Machine-learning estimates, not calculations

Calculations on Cmcm ZrTe5(010) on F-43m ZnSe(111)A with ML-predicted r²SCAN+rVV10 (remark: this method failed a lab check: work of separation) yield an interfacial work of separation of 0.3 J m-2.